CoSbF5 [C2/c]
functional: ML-r2SCAN+U
shear modulus: 17.7 GPa

KGaH4 [Cmcm, no. 63]
functional: ML-DFT (r2SCAN)
shear modulus: 6.7 GPa

KLiCa2Mn2V4(AsO4)6 [P1, no. 1]
functional: ML-r2SCAN+U
shear modulus: 35.2 GPa

Mg4InSnOs9Ru9 [R-3]
functional: ML-DFT (r2SCAN)
shear modulus: 119 GPa

In8BiSe7 [F-43m, no. 216]
functional: ML-r2SCAN+rVV10
shear modulus: 8.6 GPa

Tl2SCl4 [Pm, no. 6]
functional: ML-r2SCAN+D4
shear modulus: 5.4 GPa

Sc3Co4Pd2In3 [P-6m2]
functional: ML-DFT (r2SCAN)
shear modulus: 43.5 GPa

Ba2Rh2Si [C2/c, no. 15]
functional: ML-DFT (r2SCAN)
shear modulus: 18.8 GPa

MnGaTaO6 [P4_2nm, no. 102]
functional: ML-r2SCAN+U
shear modulus: 118 GPa

KCu2Au3 [I4/m, no. 87]
functional: ML-DFT (r2SCAN)
shear modulus: 25.8 GPa

VGa3 [I4/mmm, no. 139]
functional: ML-DFT (r2SCAN)
shear modulus: 94 GPa

Zr3Ni [Cmcm, no. 63]
functional: ML-DFT (PBEsol)
shear modulus: 32.6 GPa